Machine-learning estimates, not calculations

estimated r2SCAN run on 4H-SiC, Sr_Si + V_Si complex in charge state +2 finished: migration enthalpy = 4.63 eV